Estimated by a model fitted to DFT

Q: What does surrogate r2SCAN+rVV10 give for R-3m CdCN2(11-20) on Pmn21 Cu2HgSiS4(010)?
A: The work of separation is 0.57 J/m².

Task: estimate the surrogate r2SCAN+rVV10 result for Pbcn Mo2C(101) on P6/mmm YSi2(10-10).
Answer: work of separation 3.37 J/m²

Q: What does surrogate r2SCAN+rVV10 give for the interface between Pd(001) and NiSi(011) (remark: this method has passed no lab check, and failed one on pairs that react)?
A: The work of separation is 4.28 J/m².

Task: estimate the surrogate r2SCAN+rVV10 result for the interface between Ba(110) and SrMoO4(112) (remark: this method failed a lab check: a work of adhesion's change between two substrates).
Answer: work of separation 0.98 J/m²